compound; space group; case; theory; result
Sr4ZrCr3O12; Fm-3m, #225; -; ML-GGA-PBEsol; predicted band gap 0.00 eV
CoGe2Al; I4/mmm, #139; (213) surface plane; ML-r²SCAN; WF 4.48 eV